Neural-network predictions for possibly hypothetical materials:

With ML-r²SCAN+rVV10, we obtain for La6ZnBi2 (space group P-62m) an energy of formation of -0.67 eV per atom. Calculations on Ti5LiO4 (space group P63/mmc, hexagonal) with ML-HSE06+D3 yield a predicted band gap of 0.00 eV.